Estimates from a network trained on simulations for known or invented materials (not calculations):

[ML-DD-RSH-CAM] C8H13N3O5 (P21), P on O's site (remark: further charges may be stable): (0/−) charge transition level above the VBM = 4.79 eV